{"formula": "Ta2Zn2FeGeIr2", "sg": "P-6m2", "xc": "ML-DFT-r2SCAN", "reflectivity at the dip [%]": 46.3}